Properties predicted by machine learning for real and hypothetical materials (not calculations).

Task: estimate the ML-r²SCAN result for BBiSc3 (space group Cmmm).
Answer: direction-averaged coefficient of linear thermal expansion (CLTE) at room temperature 10.8 ppm/°C

Q: What does ML-r²SCAN, quasi-harmonic to first order give for IrLaP2Ru (space group P4/nmm)?
A: The mean linear thermal expansion coefficient at room temperature from r2SCAN is 8.7 ppm/°C.

Task: estimate the ML-r²SCAN+U result for CaAlAtO6 (space group Pmn21).
Answer: direction-averaged coefficient of linear thermal expansion (CLTE) at room temperature 7.9 ppm/°C

Q: What does ML-r²SCAN give for MnRu (space group R3)?
A: The direction-averaged coefficient of linear thermal expansion (CLTE) at room temperature is 9.9 ppm/°C.

Task: estimate the ML-r²SCAN result for GeTeSe (space group P21/m).
Answer: direction-averaged coefficient of linear thermal expansion (CLTE) at room temperature 19.6 ppm/°C

Task: estimate the ML-r²SCAN result for Co2Pd6Pt7Rh3 (space group Pm-3m).
Answer: direction-averaged coefficient of linear thermal expansion (CLTE) at room temperature 10.4 ppm/°C

Task: estimate the ML-r²SCAN+rVV10, quasi-harmonic to first order result for In16BiAs15 (space group I-43m).
Answer: mean linear thermal expansion coefficient at room temperature from r2SCAN 4.9 ppm/°C

Q: What does ML-r²SCAN, quasi-harmonic to first order give for Sr5Sb10Te12S8 (space group P-1)?
A: The mean linear thermal expansion coefficient at room temperature from r2SCAN is 17.8 ppm/°C.

Task: estimate the ML-r²SCAN, quasi-harmonic to first order result for CCoY (space group Pmmm).
Answer: mean linear thermal expansion coefficient at room temperature from r2SCAN 5.8 ppm/°C

Task: estimate the ML-r²SCAN, quasi-harmonic to first order result for PdZn4Zr5 (space group P4/mmm).
Answer: mean linear thermal expansion coefficient at room temperature from r2SCAN 10.1 ppm/°C

Q: What does ML-r²SCAN, quasi-harmonic to first order give for NaLiTlFeF6 (space group F-43m)?
A: The mean linear thermal expansion coefficient at room temperature from r2SCAN is 36.2 ppm/°C.

Q: What does ML-r²SCAN, quasi-harmonic to first order give for MgNi3SnGe (space group Amm2)?
A: The mean linear thermal expansion coefficient at room temperature from r2SCAN is 14.3 ppm/°C.

Q: What does ML-r²SCAN give for Co2NiSi (space group F-43m)?
A: The direction-averaged coefficient of linear thermal expansion (CLTE) at room temperature is 11.2 ppm/°C.

Q: What does ML-r²SCAN, quasi-harmonic to first order give for AlC (space group P-3)?
A: The mean linear thermal expansion coefficient at room temperature from r2SCAN is 5.3 ppm/°C.

Task: estimate the ML-r²SCAN result for silver molybdate (Ag2MoO4) (space group Cmcm).
Answer: direction-averaged coefficient of linear thermal expansion (CLTE) at room temperature 14.2 ppm/°C

Q: What does ML-r²SCAN+U give for Ba3CdO4 (space group R-3)?
A: The direction-averaged coefficient of linear thermal expansion (CLTE) at room temperature is 13.0 ppm/°C.